Neural-network predictions for known or invented materials

| crystal | space group | system | theory | remark | result |
|---|---|---|---|---|---|
| a-Si0.59Al0.28Sr0.09Zr0.04O1.77 | - | - | ML-r²SCAN+rVV10 | a learned potential made the glass | Young's modulus 75 GPa |
| 1L-PdSe2/Cu3Au(111) | - | - | ML-r²SCAN+rVV10 with HSE06 band edges | this method failed a lab check | electron barrier 0.86 eV |
| AgMg2AlS4 | No. 31 | Ti_{Al} center | ML-r²SCAN with HSE06 band edges | further charges may be stable | transition level above valence band (0/-1) 3.56 eV |
| scheelite-type HfGeO4(112)/cubic HfO2(110) | - | - | ML-r²SCAN+rVV10 with HSE06 band edges | - | valence offset (film less substrate) -0.40 eV |
| cubic Ca3BiN(110)/tetragonal Cu2HgSiTe4(110) | - | - | ML-r²SCAN+rVV10 with HSE06 band edges | - | valence offset (film less substrate) 0.66 eV |
| Ca4Sc18C3Se9S9 | No. 12 | - | ML-r²SCAN | - | phonon-limited resistivity at 300 K 53 μΩ cm |
| junction between AgNbO3 and SrTiO3 (substrate: SrSnO3(001)) | - | - | an ML model of a dielectric-dependent hybrid + spin-orbit coupling | this method failed a lab check | electron barrier from the first layer into the second 0.58 eV |
| P63/mmc MnAs(10-10) on C2/c CaAl4O7(11-1) | - | - | ML-r²SCAN+rVV10 with HSE06 band edges | this method failed a lab check | electron barrier 2.56 eV |
| (01-11) MnZr2Mo3 surface | No. 164 | - | ML-r²SCAN | - | surface energy 2.33 J/m2 |
| LaInO3(001) (orthorhombic perovskite structure) with an Au(001) overlayer | - | - | ML-r²SCAN+rVV10 with HSE06 band edges | - | electron barrier 2.17 eV |
| orthorhombic RuB2(100) on CsCl-type TlCl(100) | - | - | ML-r²SCAN+rVV10 | this method failed a lab check | work of separation 0.47 J/m² |
| ScCo6Ge4 | No. 187 | - | ML-GGA-PBEsol | - | bulk modulus 195 GPa |
| Ba3Sb2(VO4)4 | No. 15 | - | ML-r²SCAN | - | hole mass 12.5 m_e |
| La2Y3Ge4 | No. 14 | - | ML-GW (G0W0@HSE06) | - | predicted band gap 0.18 eV |
| (100) Sr16Pd15NbO48 surface | No. 225 | - | ML-r²SCAN | - | surface energy 1.41 J/m2 |
| FeAl7O12 | No. 148 | Al_{i} center | ML-HSE | further charges may be stable | transition level above valence band (+1/0) 4.34 eV |
| P6/mmm TaB2(0001) on P63/m Nb3Se4(10-10), fit 2 | - | - | ML-r²SCAN+rVV10 | this method failed a lab check | work of separation 2.39 J/m² |
| Zr4U6In3Co4Ir6Pt2 | C2/c | (001) surface | ML-r²SCAN | - | surface energy 1.68 J/m2 |
| C17H15ClO | No. 10 | - | ML-r²SCAN+rVV10 | - | predicted band gap 2.77 eV |
| CuBe2GaS4 | I-42m | (102) surface | ML-r²SCAN | - | surface energy 0.66 J/m2 |
| CuSi6Ru2 | No. 66 | neutral V_{Ru} center, Ru-rich | ML-r²SCAN | - | formation energy 3.35 eV |
| KSrPtNbO6 | No. 11 | - | ML-HSE | - | predicted band gap 2.38 eV |
| Ag2TeO3 | P21/c | Cr on Te's site | ML-r²SCAN with HSE06 band edges | further charges may be stable | transition level above valence band (0/-1) 1.73 eV |
| ScTi deposited on a-HfO2 | - | - | ML-r²SCAN | a learned potential made the glass; this method failed a lab check | effective work function 3.38 eV |
| Ni0.48Al0.22P0.3 metallic glass | - | - | ML-r²SCAN | a learned potential made the glass | density 5.67 g/cm³ |
| (010) KAgYBr5 surface | No. 15 | from the bulk band edges | ML-HSE | - | ionization energy 6.96 eV |
| LiAlO2(100) (γ-LiAlO2 structure) with a NiAl(110) overlayer | - | - | ML-r²SCAN+rVV10 | this method failed a lab check | work of separation 0.49 J/m² |
| SiO2/HfO2 (amorphous, oxide dipole layer with Ac/Pm = 50/50) | - | - | ML-r²SCAN | a learned potential made the glass; this method failed a lab check; the HfO2 is largely crystalline | threshold shift -0.585 V |
| PtSi2O6 | No. 14 | - | ML-r²SCAN | - | electronic permittivity 3.96 |
| NiSb2O6 | C2/c | - | ML-r²SCAN+U and HSE06 | - | static dielectric constant 9.5 |
| orthorhombic LaRh(010)/tetragonal BaSrTi2O6(110) [perovskite (100)] interface | - | - | ML-r²SCAN+rVV10 with HSE06 band edges | this method failed a lab check | electron barrier 0.13 eV |
| ThO2(111) (fluorite structure) with an Os(0001) overlayer | - | - | ML-r²SCAN+rVV10 with HSE06 band edges | - | electron barrier 2.70 eV |